Predictions of a model fitted to DFT for real and hypothetical materials

ML-r2SCAN run on amorphous SiO2/HfO2 with an oxide layer of Ge (remark: a learned potential made the glass; this method failed a lab check; the HfO2 is largely crystalline) finished: ΔVt = -0.06 V
ML-r2SCAN run on a-SiO2/(Nb,Gd)O_x/a-HfO2 (Nb:Gd = 75:25 in the interlayer) (remark: a learned potential made the glass; this method failed a lab check; the HfO2 is largely crystalline) finished: ΔVt = -0.19 V
ML-r2SCAN run on a-SiO2/(Ca,Hg)O_x/a-HfO2 (Ca:Hg = 75:25 in the interlayer) (remark: a learned potential made the glass; this method failed a lab check; the HfO2 is largely crystalline) finished: ΔVt = -1.01 V
ML-r2SCAN run on a-SiO2/(Yb,Ta)O_x/a-HfO2 (Yb:Ta = 75:25 in the interlayer) (remark: a learned potential made the glass; this method failed a lab check; the HfO2 is largely crystalline) finished: ΔVt = -0.17 V
ML-r2SCAN run on a-SiO2/(P,Pt)O_x/a-HfO2 (P:Pt = 75:25 in the interlayer) (remark: a learned potential made the glass; this method failed a lab check; the HfO2 is largely crystalline) finished: ΔVt = -0.62 V
ML-r2SCAN run on a-SiO2/(Ac,Ta)O_x/a-HfO2 (Ac:Ta = 50:50 in the interlayer) (remark: a learned potential made the glass; this method failed a lab check; the HfO2 is largely crystalline) finished: ΔVt = -0.38 V
ML-r2SCAN run on amorphous SiO2/HfO2 with an oxide layer of 75% Pa and 25% Ho (remark: a learned potential made the glass; this method failed a lab check; the HfO2 is largely crystalline) finished: ΔVt = -0.15 V
ML-r2SCAN run on amorphous SiO2/HfO2 with an oxide layer of 75% Zr and 25% Sn (remark: a learned potential made the glass; this method failed a lab check; the HfO2 is largely crystalline) finished: ΔVt = -0.14 V
ML-r2SCAN run on a-SiO2/(Ag,V)O_x/a-HfO2 (Ag:V = 50:50 in the interlayer) (remark: a learned potential made the glass; this method failed a lab check; the HfO2 is largely crystalline) finished: ΔVt = -0.62 V
ML-r2SCAN run on a-SiO2/(Lu,Te)O_x/a-HfO2 (Lu:Te = 75:25 in the interlayer) (remark: a learned potential made the glass; this method failed a lab check; the HfO2 is largely crystalline) finished: ΔVt = -0.32 V
ML-r2SCAN run on amorphous SiO2/HfO2 gate stack with 10.9×10¹⁴ cations/cm² in its SnO_x dipole layer (remark: a learned potential made the glass; this method failed a lab check; the HfO2 is largely crystalline) finished: ΔVt = -0.02 V
ML-r2SCAN run on amorphous SiO2/HfO2 with an oxide layer of 75% Mg and 25% In (remark: a learned potential made the glass; this method failed a lab check; the HfO2 is largely crystalline) finished: ΔVt = -0.32 V
ML-r2SCAN run on stack with a mixed oxide of magnesium (50%) and thallium (50%) between amorphous SiO2 and amorphous HfO2 at a coverage of 10.9×10¹⁴ cations/cm² (remark: a learned potential made the glass; this method failed a lab check; the HfO2 is largely crystalline) finished: ΔVt = -0.83 V
ML-r2SCAN run on a-SiO2/(La,Ta)O_x/a-HfO2 (La:Ta = 75:25 in the interlayer) (remark: a learned potential made the glass; this method failed a lab check; the HfO2 is largely crystalline) finished: ΔVt = -0.50 V
ML-r2SCAN run on amorphous SiO2/HfO2 with an oxide layer of P (remark: a learned potential made the glass; this method failed a lab check; the HfO2 is largely crystalline) finished: ΔVt = -0.48 V
ML-r2SCAN run on a-SiO2/(Zr,Tc)O_x/a-HfO2 (Zr:Tc = 75:25 in the interlayer) (remark: a learned potential made the glass; this method failed a lab check; the HfO2 is largely crystalline) finished: ΔVt = -0.21 V
ML-r2SCAN run on a-SiO2/(Dy,Tl)O_x/a-HfO2 (Dy:Tl = 50:50 in the interlayer) (remark: a learned potential made the glass; this method failed a lab check; the HfO2 is largely crystalline) finished: ΔVt = -0.80 V
ML-r2SCAN run on a-SiO2/(Ac,Po)O_x/a-HfO2 (Ac:Po = 75:25 in the interlayer) (remark: a learned potential made the glass; this method failed a lab check; the HfO2 is largely crystalline) finished: ΔVt = -0.88 V
ML-r2SCAN run on a-SiO2/(Y,Cs)O_x/a-HfO2 (Y:Cs = 75:25 in the interlayer) (remark: a learned potential made the glass; this method failed a lab check; the HfO2 is largely crystalline) finished: ΔVt = -0.79 V
ML-r2SCAN run on amorphous SiO2/HfO2 gate stack with 10.9×10¹⁴ cations/cm² in its BO_x dipole layer (remark: a learned potential made the glass; this method failed a lab check; the HfO2 is largely crystalline) finished: ΔVt = -0.14 V
ML-r2SCAN run on a-SiO2/(Ti,W)O_x/a-HfO2 (Ti:W = 75:25 in the interlayer) (remark: a learned potential made the glass; this method failed a lab check; the HfO2 is largely crystalline) finished: ΔVt = -0.15 V
ML-r2SCAN run on amorphous SiO2/HfO2 with an oxide layer of 50% Eu and 50% Sn (remark: a learned potential made the glass; this method failed a lab check; the HfO2 is largely crystalline) finished: ΔVt = -0.24 V
ML-r2SCAN run on a-SiO2/(Ba,B)O_x/a-HfO2 (Ba:B = 75:25 in the interlayer) (remark: a learned potential made the glass; this method failed a lab check; the HfO2 is largely crystalline) finished: ΔVt = -1.22 V
ML-r2SCAN run on a-SiO2/(La,Te)O_x/a-HfO2 (La:Te = 50:50 in the interlayer) (remark: a learned potential made the glass; this method failed a lab check; the HfO2 is largely crystalline) finished: ΔVt = -0.63 V